Values estimated by a neural network (not simulated directly).

formula & functional & birefringence at 589 nm \\
\hline
ilmenite CoTiO$_{3}$ & ML-r²SCAN+U shifted to the HSE06 gap & 0.139 \\